Estimated by a model fitted to DFT

surrogate r²SCAN+rVV10 run on α-Mg₃Sb₂(101̄1) covered by trigonal SrMg₂Sb₂(0001) finished: work per unit area to separate the interface into two free surfaces = 0.9 J/m^2
surrogate r²SCAN+rVV10 run on rhombohedral Bi₂Te₂Se(0001) covered by CsCl-type ThTe(110) (remark: this method failed a lab check: work of separation) finished: work per unit area to separate the interface into two free surfaces = 0.9 J/m^2
surrogate r²SCAN+rVV10 run on hexagonal Sr(0001) covered by 413 MAX phase AlTi₄N₃(0001) finished: work per unit area to separate the interface into two free surfaces = 2.1 J/m^2
surrogate r²SCAN+rVV10 run on Pm-3m LaPb3(110) on Pnma NiSi(001) finished: work per unit area to separate the interface into two free surfaces = 2.2 J/m^2
surrogate r²SCAN+rVV10 run on bcc W(110) covered by bcc K(111) finished: work per unit area to separate the interface into two free surfaces = 1.2 J/m^2
surrogate r²SCAN+rVV10 run on cubic NbC(100) covered by fcc Au(100) finished: work per unit area to separate the interface into two free surfaces = 1.9 J/m^2
surrogate r²SCAN+rVV10 run on tetragonal Hf₅Te₄(110) covered by tetragonal Mo₂B(001) finished: work per unit area to separate the interface into two free surfaces = 2.3 J/m^2
surrogate r²SCAN+rVV10 run on cubic TiN(100) covered by cubic Fe(111) finished: work per unit area to separate the interface into two free surfaces = 3.1 J/m^2